Predictions of a model fitted to DFT for known or invented materials:

| Formula | Functional | Remark | Work of separation [J/m²] |
|---|---|---|---|
| Cmcm BaPd(010) on Fm-3m CeO2(111) | ML-r2SCAN+rVV10 | this method failed a lab check | 1.03 |